Properties predicted by machine learning for materials that may not exist (not first-principles results):

ML-r2SCAN shifted to the HSE06 gap gives SnKIO₆ (space group P312, No. 149) a refractive index at 589 nm of 1.74.